Properties predicted by machine learning for materials that may not exist

tetragonal Ba4Ga4SnSe12 (barium gallium tin selenide) [#114] by ML-r²SCAN → optical dielectric constant calculated with r2SCAN 5.87
tetragonal BrGeI2Rb [#123] by ML-r2SCAN+rVV10 → effective mass of a hole (m*_h) 0.120 mₑ
monoclinic Tl2LaAcTe4 (thallium lanthanum actinium telluride) [#10] by ML-r2SCAN+rVV10 → electron effective mass 0.81 mₑ
Ta3N5 (110)–Al (111) interface by ML-r2SCAN+rVV10 with HSE06 band edges → φ_Bn 0.25 eV
tetragonal Mg30CoAlO32 (magnesium cobalt aluminum oxide) [#123], (112)-oriented surface, from the bulk band edges by ML-r2SCAN+U → valence band maximum below the vacuum level 3.06 eV
monoclinic Ca2AlTaO6 (calcium aluminum tantalum oxide) [#12], (201)-oriented surface by ML-r2SCAN+rVV10 → valence band maximum below the vacuum level 5.52 eV
Zn15BeO16 [Cm] by ML-r²SCAN → estimated energy gap 1.47 eV
rhombohedral TlBa3BiTe6 (thallium barium bismuth telluride) [#167] by ML-r2SCAN+rVV10 → electron effective mass 0.43 mₑ
melilite-type Ba2CdGe2O7 by ML-HSE06 → optical dielectric constant 3.02
Ag4Hf3S8 [R32] by ML-r2SCAN+rVV10 → ΔE_f -1.09 eV atom⁻¹
tetragonal In (110) deposited on rhombohedral RbLaS2 (10-14), lattice match 2 by ML-r2SCAN+rVV10 with HSE06 band edges (remark: this method failed a lab check) → φ_Bn 1.01 eV
Mo5Si3 (101)–Cd (0001) interface by ML-r2SCAN+rVV10 (remark: this method failed a lab check) → ideal work of separation 2.03 J m⁻²
TiSnO4 [Cmmm], interstitial H by an ML model of the study of a defect (r2SCAN, against HSE06's band edges, with one trapped carrier's self-interaction removed) (remark: further charges may be stable) → defect formation energy for a midgap Fermi level, minimized over the allowed atomic chemical potentials -0.36 eV
Ba10Ta2Nb3Tl5S30 [I4/m], (100) surface by ML-r²SCAN → valence band maximum below the vacuum level 5.27 eV
triclinic BaTi4O10·4H2O [#2] by ML-r2SCAN+U → ΔE_f -2.27 eV atom⁻¹
monoclinic C6H14ClNO5 [#4] by ML-r2SCAN and HSE06 → static k value 4.17